Estimated by a model fitted to DFT

A single Ga atom replacing Si paired with one Al atom in place of a host Si atom at nearest-neighbour distance in beta-Si3N4 was studied in estimated HSE06 (remark: shallow levels aren't counted), where its ε(-1/-2) measured down from the conduction band edge equals 4.25 eV.
An extra Ni atom between lattice sites adjacent to the I_P substitutional defect in zinc-blende GaP (space group F-43m) was studied in ML-predicted HSE06 (remark: shallow levels aren't counted), where its distance of the +2/0 level below the conduction band equals 0.4 eV.
The Ga_Hf-Se_O complex in HfZrO4 (space group Pc) (an ordered alloy) was studied in surrogate HSE06 (remark: shallow levels aren't counted), where its distance of the +7/+5 level below the conduction band equals 4.92 eV.
The Cl_i defect and Ge occupying one Ga site side by side in hexagonal GaN was studied in ML-estimated HSE06 (remark: shallow levels aren't counted), where its charge transition level (+1/0) below the conduction band minimum equals 1.15 eV.
Within ML-HSE06, a complex of an extra, interstitial carbon atom and a nitrogen interstitial in anatase TiO2 (space group I41/amd) (remark: shallow levels aren't counted) is found to have a E_C − ε(+7/+6) of 2.4 eV.
Within surrogate HSE06, a nearest-neighbor pair of a Mn atom at an interstitial site and Bi replacing a Si atom in diamond cubic Si (space group Fd-3m) (remark: shallow levels aren't counted) is found to have a transition level below conduction band (+2/+1) of 0.51 eV.
Within estimated HSE06, the As_N-O_Si pair in orthorhombic Si2N2O (remark: shallow levels aren't counted) is found to have a distance of the +1/0 level below the conduction band of 4.88 eV.
The In_Sc-Mg_Sc pair in cubic Sc2O3 (space group Ia-3) was studied in estimated HSE06 (remark: shallow levels aren't counted), where its ε(-1/-3) measured down from the conduction band edge equals 0.09 eV.
Within estimated HSE06, a complex of Mg replacing a Hf atom and an extra, interstitial O atom in baddeleyite-type HfO2 (remark: shallow levels aren't counted) is found to have a transition level below conduction band (0/-2) of 3.96 eV.
B occupying one C site directly beside the Mg-on-Si substitution in 4H-SiC was studied in ML-predicted HSE06 (remark: shallow levels aren't counted), where its CBM-referenced depth of ε(-1/-2) equals 1.38 eV.
A single Sn atom replacing Ge with substitutional F on the Ge site as its nearest neighbour in zinc-blende SiGe (space group F-43m) (an ordered alloy) was studied in ML-predicted HSE06 (remark: shallow levels aren't counted), where its CBM-referenced depth of ε(+3/+1) equals 0.98 eV.
The N_i defect and Ag at a site normally held by Al on neighbouring sites in α-Al2O3 was studied in ML-estimated HSE06 (remark: shallow levels aren't counted), where its transition level below conduction band (-2/-3) equals 3.39 eV.